Output of a DFT surrogate for materials that may not exist (not simulated directly).

ML-r2SCAN+rVV10 predicts that MnBr₄ (2L) (remark: this method failed a lab check) has a work of separation W_sep of 0.231 J m⁻². ML-r2SCAN+rVV10 gives bilayer NbIrTe4 (remark: this method failed a lab check) a work of separation W_sep of 0.364 J m⁻². ML-r2SCAN+rVV10 predicts that bilayer TaCoSe4 (remark: this method failed a lab check) has a work of separation W_sep of 0.345 J m⁻². ML-r2SCAN+rVV10 predicts that NbOsS₄ (2L) (remark: this method failed a lab check) has a work of separation W_sep of 0.370 J m⁻². ML-r2SCAN+rVV10 predicts that CoNiSe₄ (2L) (remark: this method failed a lab check) has a work of separation W_sep of 0.686 J m⁻². ML-r2SCAN+rVV10 predicts that ScTe (2L) (remark: this method failed a lab check) has a work of separation W_sep of 0.395 J m⁻². ML-r2SCAN+rVV10 predicts that Li₂MoSe₄ (2L) (remark: this method failed a lab check) has a work of separation W_sep of 0.226 J m⁻². ML-r2SCAN+rVV10 gives bilayer HfGeTe4 (remark: this method failed a lab check) a work of separation W_sep of 0.345 J m⁻².